Crystal	Method	Remark	Result
AlSb/In0.1875Al0.8125As0.75Sb0.25, strained to AlAs0.375Sb0.625 (001)	ML-HSE06 + spin-orbit coupling	this method failed a lab check	Ev(AlSb) - Ev(In0.1875Al0.8125As0.75Sb0.25) 0.44 eV
SiGe (Ge fraction 0.46875)/InAlP (In fraction 0.375), strained to InP (110)	ML-HSE06 + spin-orbit coupling	this method failed a lab check	Ev(Si0.53125Ge0.46875) - Ev(In0.375Al0.625P) 0.88 eV